At the ML-r2SCAN level, Y2NbFeAuN2 in Cm shows a plasma frequency of 2.26 eV.
According to ML-r2SCAN, Zr5BS3 in P63/mcm has a plasma frequency of 2.62 eV.